Surrogate-model predictions

- hexagonal WC(10-10)/rock-salt KF(100) interface: surrogate r²SCAN+rVV10 (remark: this method failed a lab check: work of separation) work of separation W_sep 0.34 J m-2
- P63/mmc Sr(10-11) on P21/m TiS3(001): surrogate r²SCAN+rVV10 (remark: this method failed a lab check: work of separation) work of separation W_sep 2.12 J m-2
- tetragonal Sn(110)/orthorhombic Fe3Al2Si4(001) interface: surrogate r²SCAN+rVV10 work of separation W_sep 2.24 J m-2
- hexagonal NbSe2(0001)/tetragonal TaO2(101) interface: surrogate r²SCAN+rVV10 work of separation W_sep 1.24 J m-2
- tetragonal Ir3Si(101)/cubic ScAs(100) interface: surrogate r²SCAN+rVV10 work of separation W_sep 2.66 J m-2
- α-Pt2Si(100)/hexagonal TaS2(0001) interface: surrogate r²SCAN+rVV10 work of separation W_sep 1.13 J m-2
- cubic CaSe(100)/rhombohedral KNdS2(10-11) interface: surrogate r²SCAN+rVV10 work of separation W_sep 0.36 J m-2
- L12 Ni3Si(110)/orthorhombic LaYO3(001) interface: surrogate r²SCAN+rVV10 (remark: this method failed a lab check: work of separation) work of separation W_sep 2.21 J m-2